crystal & symmetry & theory & result \\
\hline
C₈H₈AuNO & P1̄ & ML-r2SCAN+rVV10 & hole mass 3.7 m_e \\
SnAl₄O₇ & Pmn2₁ & ML-r²SCAN & hole mass 3.8 m_e \\
CdBiCoO4 & P-1 & ML-r2SCAN+U & hole mass 5.0 m_e \\
PaSbS₄ & C2 & ML-r2SCAN+rVV10 & hole mass 0.89 m_e \\
BiTlNa₂Br₆ & Pc & ML-r2SCAN+rVV10 & hole mass 1.76 m_e \\
BeY₂O₄ & Pnma & ML-r2SCAN+rVV10 & hole mass 2.45 m_e \\
As₂Se₂O & P1̄ & ML-r2SCAN+rVV10 & hole mass 1.12 m_e \\
Au₃Sc₂YSe₆ & C2/c & ML-r²SCAN & hole mass 0.56 m_e \\
Ru₈Ca₃RaBa₁₂O₃₆ & P3̄m1 & ML-r²SCAN & hole mass 8.1 m_e \\
TbSbO4 & I41/amd & ML-r²SCAN & hole mass 3.4 m_e \\
In₂LiPS₂ & I4̄m2 & ML-r²SCAN & hole mass 0.87 m_e \\
Ga₃AgP₂Se₂ & P4̄m2 & ML-HSE06 with spin-orbit coupling where it matters, averaged at 300 K, over all directions & mean hole mass in HSE06 0.71 mₑ \\
Rb4SnBr6 & R-3c & ML-r2SCAN+rVV10 & hole mass 5.5 m_e \\
Tm2Zr2O7 & C2/m & ML-r²SCAN & hole mass 2.35 m_e \\
CdNa₃Fr₃Cl₈ & R3̄m & ML-r2SCAN+rVV10 & hole mass 5.0 m_e \\
C10H13N3O3 & P21 & ML-r2SCAN+rVV10 & hole mass 9.0 m_e \\
CaCuFrF₅ & Imma & ML-r²SCAN & hole mass 8.4 m_e \\
Ba₂GeTe₂Cl₂ & P4̄m2 & ML-r2SCAN+rVV10 & hole mass 0.65 m_e \\
Tl₃FrRb₂F₆ & C2/m & ML-r2SCAN+rVV10 & hole mass 3.3 m_e \\
AgAsS₂ & Pna2₁ & ML-r²SCAN & hole mass 1.39 m_e \\
CeCoAs₂O₈ & C2/m & ML-r2SCAN+U & hole mass 8.6 m_e \\
Li3NbS4 & P-43m & ML-r2SCAN+rVV10 & hole mass 2.24 m_e \\
ordered MgSe₀.₅S₀.₅ & P3m1 & ML-r²SCAN & hole mass 1.62 m_e \\
Ag₂Ba₂TeSeCl₂ & P4mm & ML-r²SCAN & hole mass 0.76 m_e \\